Task: estimate the ML-r2SCAN+D3 result for melt-quenched amorphous S-As-Sb (14 at.% As and 9 at.% Sb, balance S) (remark: a learned potential made the glass).
Answer: formation energy -0.01 eV/atom